* (100) PdSrBa surface (Pnma, #62): ML-RPBE RPBE ΔE_ads(*C) 3.3 eV
* a-SiO₂/(B,Ga)O_x/a-HfO₂ (B:Ga = 75:25 in the interlayer): ML-r2SCAN (remark: a learned potential made the glass; this method failed a lab check; the HfO2 is largely crystalline) threshold-voltage change (ΔV_TH) -0.07 V
* Er2Si2O7 (C2/m), interstitial O: ML-HSE06 (remark: further charges may be stable; 4f levels left out) (+/0) thermodynamic transition level above the valence band edge 1.1 eV
* K2GeTi2O6 (I4/mmm): ML-r2SCAN predicted bandgap energy 2.0 eV
* amorphous SnZnAlOx (Sn:Zn:Al = 67:19:14): ML-r2SCAN+rVV10 (remark: a learned potential made the glass) formation energy E_f -1.9 eV/atom
* (112̄0) Ga₂Ge₂TeSe surface (R3m, #160): ML-r2SCAN IP 5.1 eV
* YAg3Se3 (R-3), (0001) surface: ML-r2SCAN IP 5.6 eV
* Gd₂Si₃Ge₂B₂O₁₆ (Immm, #71), interchange of one O atom and one Ge atom, charge: 0: ML-r2SCAN formation energy of a pair of neighbouring anti-site defects 10.7 eV
* AuNi₅ (R32, #155): ML-r2SCAN predicted bandgap energy 0.0 eV
* (110) Na₆O₂Te surface (Fd3̄m, #227): ML-r2SCAN surface energy γ 0.5 J/m²
* Sr₂OSe (P4/nmm, #129): ML-HSE06 predicted bandgap energy 3.4 eV
* amorphous Mo–Zn–Ta–B (29 at.% Mo, 23 at.% Zn, 19 at.% Ta and 29 at.% B): ML-r2SCAN (remark: a learned potential made the glass) density 10.2 g/cm^3
* Pm-3n V3Ge(111) on F-43m TiPtSn(100): ML-r2SCAN+rVV10 with HSE06 band edges (remark: this method failed a lab check) Schottky barrier to the conduction band 0.7 eV
* CuCo₂Y₅ (I4/mcm, #140): ML-PBEsol room-temperature resistivity 144 micro-ohm cm
* C₁₀H₁₆IrO₁₀ (P1̄, #2): ML-r2SCAN+U+rVV10 (remark: without LO-TO splitting) highest phonon wavenumber at q = 0 (without LO–TO splitting) 3365 1/cm
* S₂₆H₂₄Cl₆Ga₂P₂ (P1̄, #2): ML-r2SCAN+rVV10 electron band mass 7 m_0
* TaMoN(001) (P4/nmm)/CuInTe₂(001) (I4̄2d), coincidence cell 2: ML-r2SCAN+rVV10 (remark: this method failed a lab check) W_sep 1.1 J/m²
* KLi3Zn2C2 (Pm): ML-HSE06 predicted bandgap energy 0.0 eV
* Au₂Al₆Sc₂C₃S₇ (Pm, #6): ML-r2SCAN electron band mass 0.7 m_0
* Ru₂MgSc₃ (P4/mmm, #123), Sc vacancy hopping, path: the easiest: ML-r2SCAN on a learned potential's paths activation barrier for hopping 0.9 eV
* Cu16Fe3Al2 (Fm-3m): ML-r2SCAN shear modulus 51 GPa
* (100) HfGa₂ZnS₆ surface (C2/c, #15), from the bulk band edges: ML-HSE06 IP 6.9 eV
* AlSb(110) (F4̄3m)/ZrO₂(110) (Fm3̄m): ML-r2SCAN+rVV10 (remark: this method failed a lab check) W_sep 1.0 J/m²
* 4H-SiC/a-Hf₀.₈Y₀.₂O₁.₁₆N₀.₅ interface: ML-r2SCAN with hybrid band edges (remark: a learned potential made the glass; this method failed a lab check) conduction band offset of the insulator with respect to the semiconductor 0.1 eV